Calculated results with some random noise added

MgO, complex of a N-on-O substitution and a vacant O site by approximate HSE06 -> ε(1+/2+) − Ev 0.93 eV
baddeleyite-type HfO₂, complex of a Ba-on-Hf substitution and a Sn-on-Hf substitution by approximate HSE06 (remark: some electrons of Ba_Hf–Sn_Hf(-4) may be the host's own; the host may rearrange around Ba_Hf–Sn_Hf(-4)) -> association energy (positive if bound) for Ba(Hf)[2-] + Sn(Hf)[2-] ⇌ (Ba(Hf)–Sn(Hf))[4-] -0.82 eV
AlN, complex of a B-on-Al substitution and a C-on-N substitution by approximate HSE06 (remark: B_Al–C_N(+3) has rearranged away from the named sites) -> ε(2+/3+) − Ev 0.93 eV
Al2O3 in C2/m, Be migration by the vacancy mechanism, θ-phase, on Al's site, paired with a vacancy of Al, charge -4 by approximate r2SCAN (remark: The guest and the vacancy have formal charges of one sign, so they may repel, and be kept together only by the definition) -> migration energy (Em) parallel to [0 1 0] 2.69 eV
Ta in Im-3m, O migration by the interstitial mechanism, bcc by approximate r2SCAN -> migration barrier in all three dimensions 1.31 eV
monoclinic ZrO2 in P21/c, Ca on Zr's site next to Sr on Zr's site by approximate HSE06 (remark: the host may rearrange around Ca_Zr–Sr_Zr(0); the host may rearrange around Ca_Zr(0); the host may rearrange around Sr_Zr(0)) -> association energy (positive if bound) for neutral defects 1.58 eV
zircon-type HfO₄Si, complex of an Al-on-Si substitution and a La-on-Hf substitution by approximate HSE06 (remark: Al_Si–La_Hf can rearrange into a lower defect) -> association energy (positive if bound) for n-type limit, EF = Ec 0 eV
InP, vacancy-assisted diffusion of substitutional Zr on In sites, charge state -2 by approximate HSE06 -> migration barrier in all three dimensions 1.77 eV
GaN, complex of a C-on-N substitution and a vacant N site by approximate HSE06 -> ε(0/2+) − Ev 1.58 eV
CdTe, complex of a vacant Te site and H in an interstitial position by approximate HSE06 -> association energy (positive if bound) for n-type limit, EF = Ec 1.13 eV
Si, complex of In on a lattice site and Fe in an interstitial position by approximate HSE06 -> association energy (positive if bound) for In(Si)[1-] + Feᵢ[1+] ⇌ (In(Si)–Feᵢ)[0] 0.55 eV
CuAu-I ordered As₂GaIn in P4̄m2, #115, complex of a Be-on-Ga substitution and a S-on-As substitution, atomically ordered alloy by approximate HSE06 -> association energy (positive if bound) for n-type limit, EF = Ec 0.26 eV
4H-CSi, carbon–silicon divacancy by approximate HSE06 -> ε(2-/1-) − Ev 2.69 eV
cubic C in Fd3̄m, #227, complex of a native C interstitial and a native C interstitial by approximate HSE06 -> association energy (positive if bound) for Cᵢ[0] + Cᵢ[1+] ⇌ (Cᵢ–Cᵢ)[1+] 6.05 eV
TeZn, vacancy-assisted diffusion of substitutional Sc on Zn sites, charge state -1 by approximate HSE06 -> migration barrier in all three dimensions 1.37 eV
monoclinic HfO₄Zr in Pc, #7, complex of a Ti-on-Hf substitution and an Y-on-Hf substitution, atomically ordered alloy by approximate HSE06 (remark: the host may rearrange around Ti_Hf–Y_Hf(+1)) -> ε(0/1+) − Ev 0.52 eV
β-Si3N4 in P63/m, P on Si's site next to a vacancy of N by approximate HSE06 (remark: P_Si–v_N can rearrange into a lower defect) -> ε(0/2+) − Ev 2.4 eV
rutile SnO2 in P42/mnm, N on O's site next to Zn on Sn's site by approximate HSE06 -> association energy (positive if bound) for neutral defects 2.47 eV
rhombohedral LaAlO3 in R-3c, N on O's site next to interstitial H by approximate HSE06 (remark: the host may rearrange around N_O–H_i(+2)) -> Ec − ε(2+/4+) 4.52 eV
tetragonal O₄SiZr in I4₁/amd, #141, complex of a N-on-O substitution and an Y-on-Zr substitution by approximate HSE06 -> association energy (positive if bound) for N(O)[0] + Y(Zr)[1-] ⇌ (N(O)–Y(Zr))[1-] 0.14 eV
2H-MoS₂ in P6₃/mmc, #194, complex of a F-on-S substitution and a W-on-Mo substitution by approximate HSE06 -> association energy (positive if bound) for neutral defects 0.3 eV
anatase (O₂Ti), complex of an Y-on-Ti substitution and an Y-on-Ti substitution by approximate HSE06 -> association energy (positive if bound) for Y(Ti)[0] + Y(Ti)[0] ⇌ (Y(Ti)–Y(Ti))[0] 0.17 eV
cubic BN in F4̄3m, #216, complex of a C-on-B substitution and a S-on-N substitution by approximate HSE06 (remark: C_B–S_N can rearrange into a lower defect) -> association energy (positive if bound) for C(B)[0] + S(N)[1+] ⇌ (C(B)–S(N))[1+] 0.53 eV
wurtzite BeO in P63mc, Li on Be's site next to a vacancy of Be by approximate HSE06 (remark: Li_Be–v_Be can rearrange into a lower defect) -> ε(3-/2-) − Ev 3.17 eV
monoclinic GaInO₄Zn in P2/m, #10, oxygen–zinc divacancy, atomically ordered alloy by approximate HSE06 -> ε(0/1+) − Ev 0.38 eV
alpha-quartz O₂Si in P3₂21, #154, complex of an Al-on-Si substitution and a B-on-Si substitution by approximate HSE06 -> Ec − ε(2-/1-) 4.26 eV
cubic Y2O3 in Ia-3, Cl on O's site by approximate HSE06 -> ε(1-/0) − Ev 4.94 eV
bixbyite In₂O₃ in Ia3̄, #206, complex of a W-on-In substitution and a Zr-on-In substitution by approximate HSE06 -> association energy (positive if bound) for W(In)[3+] + Zr(In)[1+] + e⁻ ⇌ (W(In)–Zr(In))[3+] -0.39 eV
OZn, complex of a vacant Zn site and H in an interstitial position by approximate HSE06 -> ε(0/1+) − Ev -0.38 eV
tetragonal OSn, complex of an Y-on-Sn substitution and H in an interstitial position by approximate HSE06 (remark: at or just beyond a band edge in HSE06) -> Ec − ε(0/2+) 0.25 eV
NTi, vacancy-assisted diffusion of substitutional Nb on Ti sites by approximate r2SCAN -> migration barrier in all three dimensions 4.69 eV
A-type La₂O₃, complex of a N-on-O substitution and a N-on-O substitution by approximate HSE06 (remark: a level of N_O–N_O may be missing) -> ε(2+/3+) − Ev 2.21 eV